V₃Si on top of BP(001)
functional: ML-r2SCAN
interfacial energy: 1.35 J/m^2

Nb₃Au on top of Ga₂AsP(110)
functional: ML-r2SCAN
interfacial energy: 0.61 J/m^2

Ti₃Ir on top of Si(001)
functional: ML-r2SCAN
interfacial energy: 0.10 J/m^2

MoNi₄ on top of Ge(111)
functional: ML-r2SCAN
interfacial energy: 0.22 J/m^2

LaPt5 on AlN(000-1)
functional: ML-r2SCAN
interfacial energy: 1.51 J/m^2

ZrPt₃ on top of Ge(111)
functional: ML-r2SCAN
interfacial energy: 0.72 J/m^2

WB on top of Ga₂AsP(001)
functional: ML-r2SCAN
interfacial energy: 1.94 J/m^2

Nb3Ga on InAlAs2(001)
functional: ML-r2SCAN
interfacial energy: 0.42 J/m^2

TiNi on top of AlGaN₂(0001̄)
functional: ML-r2SCAN
interfacial energy: -0.76 J/m^2

RhSn₂ on top of AlGaN₂(101̄0)
functional: ML-r2SCAN
interfacial energy: 1.91 J/m^2

NiBi₂ on top of InAs(110)
functional: ML-r2SCAN
interfacial energy: 0.46 J/m^2

TaMoN on Si(001)
functional: ML-r2SCAN
interfacial energy: 0.65 J/m^2

Ca2N on Si(110)
functional: ML-r2SCAN
interfacial energy: 0.10 J/m^2

VSn₂ on top of GaSb(110)
functional: ML-r2SCAN
interfacial energy: 0.76 J/m^2

TaIr on top of CdTe(001)
functional: ML-r2SCAN
interfacial energy: 1.28 J/m^2

Ti₂Pd₃ on top of InP(110)
functional: ML-r2SCAN
interfacial energy: 0.11 J/m^2

Pd₃Pb on top of Si(001), with Au segregation
functional: ML-r2SCAN
interfacial energy: -0.34 J/m^2

TiAl on top of AlSb(001)
functional: ML-r2SCAN
interfacial energy: 0.92 J/m^2

LuB₂ on top of H-terminated diamond(001)
functional: ML-r2SCAN
interfacial energy: 2.42 J/m^2

TaRu on top of 4H-SiC(0001)
functional: ML-r2SCAN
interfacial energy: 1.22 J/m^2

RuB₂ on top of α-Ga₂O₃(0001)
functional: ML-r2SCAN
interfacial energy: 0.65 J/m^2

V₂B₃ on top of CdSe(101̄0)
functional: ML-r2SCAN
interfacial energy: 1.88 J/m^2

LaPt₂ on top of InAlAs₂(110)
functional: ML-r2SCAN
interfacial energy: 0.23 J/m^2

NbZn₃ on top of GaSb(110)
functional: ML-r2SCAN
interfacial energy: 0.96 J/m^2